Estimates from a network trained on simulations.

We ran ML-r2SCAN on amorphous Hf42Al33Zr25 oxide (remark: a learned potential made the glass) and found that its low-frequency dielectric constant is 17.1.
When silicon scandium boron aluminum oxide glass (Sc/(Si+Sc+B+Al) = 0.25, B/(Si+Sc+B+Al) = 0.13, Al/(Si+Sc+B+Al) = 0.06) is calculated with ML-r2SCAN (remark: a learned potential made the glass), the low-frequency dielectric constant is 6.43.
When ZrON glass (35.1 at.% Zr, 54.5 at.% O and 10.4 at.% N) is calculated with ML-r2SCAN (remark: a learned potential made the glass), the low-frequency dielectric constant is 26.3.
We ran ML-r2SCAN on S-Ti glass (7 at.% Ti, balance S) (remark: a learned potential made the glass) and found that its low-frequency dielectric constant is 5.81.
When amorphous Si37Al32Te21Zn10 oxide is calculated with ML-r2SCAN (remark: a learned potential made the glass), the low-frequency dielectric constant is 7.6.
When aluminum magnesium scandium hafnium oxide glass (Mg/(Al+Mg+Sc+Hf) = 0.39, Sc/(Al+Mg+Sc+Hf) = 0.09, Hf/(Al+Mg+Sc+Hf) = 0.06) is calculated with ML-r2SCAN (remark: a learned potential made the glass), the low-frequency dielectric constant is 10.6.
When SiPON glass (22.4 at.% Si, 12.6 at.% P, 42.2 at.% O and 22.7 at.% N) is calculated with ML-r2SCAN (remark: a learned potential made the glass), the low-frequency dielectric constant is 5.40.
When hafnium boron silicon aluminum oxide glass (B/(Hf+B+Si+Al) = 0.3, Si/(Hf+B+Si+Al) = 0.23, Al/(Hf+B+Si+Al) = 0.09) is calculated with ML-r2SCAN (remark: a learned potential made the glass), the low-frequency dielectric constant is 8.7.
We ran ML-r2SCAN on gallium zinc phosphorus oxide glass (Zn/(Ga+Zn+P) = 0.26, P/(Ga+Zn+P) = 0.1) (remark: a learned potential made the glass) and found that its low-frequency dielectric constant is 10.5.
When amorphous Si57Ba34Al9 oxynitride with 65% N is calculated with ML-r2SCAN (remark: a learned potential made the glass), the low-frequency dielectric constant is 11.7.
We ran ML-r2SCAN on SiAlBaON glass (26.4 at.% Si, 13.4 at.% Al, 3.5 at.% Ba, 17 at.% O and 39.7 at.% N) (remark: a learned potential made the glass) and found that its low-frequency dielectric constant is 9.3.
When SiAlON glass (24.9 at.% Si, 18.1 at.% Al, 17.1 at.% O and 39.9 at.% N) is calculated with ML-r2SCAN (remark: a learned potential made the glass), the low-frequency dielectric constant is 8.8.
We ran ML-r2SCAN on Se-Ge-S glass (16 at.% Ge and 12 at.% S, balance Se) (remark: a learned potential made the glass) and found that its low-frequency dielectric constant is 7.35.
We ran ML-r2SCAN on zirconium tantalum oxide glass (Ta/(Zr+Ta) = 0.34) (remark: a learned potential made the glass) and found that its low-frequency dielectric constant is 22.4.
When amorphous Si24Ge9Se36S31 is calculated with ML-r2SCAN (remark: a learned potential made the glass), the low-frequency dielectric constant is 5.70.
We ran ML-r2SCAN on Ge-Te-Co glass (41 at.% Te and 8 at.% Co, balance Ge) (remark: a learned potential made the glass) and found that its low-frequency dielectric constant is 28.0.
We ran ML-r2SCAN on HfTaON glass (25.4 at.% Hf, 10.4 at.% Ta, 39.2 at.% O and 25 at.% N) (remark: a learned potential made the glass) and found that its low-frequency dielectric constant is 24.4.
We ran ML-r2SCAN on tantalum aluminum niobium oxide glass (Al/(Ta+Al+Nb) = 0.26, Nb/(Ta+Al+Nb) = 0.15) (remark: a learned potential made the glass) and found that its low-frequency dielectric constant is 15.2.
We ran ML-r2SCAN on SiB0.244N0.978 glass (2.474 g/cm3) (remark: a learned potential made the glass) and found that its low-frequency dielectric constant is 10.0.
We ran ML-r2SCAN on Te-In-As glass (30 at.% In and 15 at.% As, balance Te) (remark: a learned potential made the glass) and found that its low-frequency dielectric constant is 21.9.
We ran ML-r2SCAN on LaTiSiON glass (19.3 at.% La, 10.8 at.% Ti, 10 at.% Si, 38.3 at.% O and 21.6 at.% N) (remark: a learned potential made the glass) and found that its low-frequency dielectric constant is 22.1.
When HfSiON glass (21.2 at.% Hf, 15.3 at.% Si, 44.4 at.% O and 19 at.% N) is calculated with ML-r2SCAN (remark: a learned potential made the glass), the low-frequency dielectric constant is 14.0.
We ran ML-r2SCAN on silicon gallium boron oxide glass (Ga/(Si+Ga+B) = 0.24, B/(Si+Ga+B) = 0.15) (remark: a learned potential made the glass) and found that its low-frequency dielectric constant is 4.81.
We ran ML-r2SCAN on Sb-Te-Se glass (27 at.% Te and 20 at.% Se, balance Sb) (remark: a learned potential made the glass) and found that its low-frequency dielectric constant is 41.8.
We ran ML-r2SCAN on amorphous Ta92La8 oxide (remark: a learned potential made the glass) and found that its low-frequency dielectric constant is 19.4.
We ran ML-r2SCAN on Se-Ge-As-Te glass (16 at.% Ge, 13 at.% As and 10 at.% Te, balance Se) (remark: a learned potential made the glass) and found that its low-frequency dielectric constant is 10.1.
When amorphous Ge56Ta22Pb14La8 oxide is calculated with ML-r2SCAN (remark: a learned potential made the glass), the low-frequency dielectric constant is 12.2.
When zirconium tungsten zinc oxide glass (W/(Zr+W+Zn) = 0.32, Zn/(Zr+W+Zn) = 0.32) is calculated with ML-r2SCAN (remark: a learned potential made the glass), the low-frequency dielectric constant is 16.0.
We ran ML-r2SCAN on indium niobium tin oxide glass (Nb/(In+Nb+Sn) = 0.2, Sn/(In+Nb+Sn) = 0.06) (remark: a learned potential made the glass) and found that its low-frequency dielectric constant is 18.4.
We ran ML-r2SCAN on aluminum lanthanum hafnium oxide glass (La/(Al+La+Hf) = 0.24, Hf/(Al+La+Hf) = 0.14) (remark: a learned potential made the glass) and found that its low-frequency dielectric constant is 14.1.
When amorphous Nb53Fe30H17 at 2.172 g/cm³ is calculated with ML-r2SCAN (remark: a learned potential made the glass), the low-frequency dielectric constant is 17.0.
We ran ML-r2SCAN on bismuth tellurium lead oxide glass (Te/(Bi+Te+Pb) = 0.39, Pb/(Bi+Te+Pb) = 0.18) (remark: a learned potential made the glass) and found that its low-frequency dielectric constant is 24.2.